Within ML-DFT-r2SCAN, a pair of Mg_Nb and Nb_Mg antisite defects in tetragonal SmMgNb₆B₄ (space group P4/mmm) (charge: 0) is found to have a formation energy of a close antisite pair of 1.13 eV.

Within ML-HSE06 with spin–orbit coupling, In0.1875Ga0.8125As0.8125Sb0.1875/Al0.75Ga0.25As0.625Sb0.375 on GaSb(110) (remark: this method failed a lab check) is found to have a conduction band lineup (Al₀.₇₅Ga₀.₂₅As₀.₆₂₅Sb₀.₃₇₅ measured from In₀.₁₈₇₅Ga₀.₈₁₂₅As₀.₈₁₂₅Sb₀.₁₈₇₅) of 0.95 eV.

the orthorhombic LiMg₃Hg (151) surface (space group Cmcm) was studied in ML-DFT-r2SCAN, where its work function equals 3.73 eV.

orthorhombic CdZr₂Se₅ (space group Cmcm) was studied in ML-DFT-HSE06, where its static dielectric constant κ equals 20.7.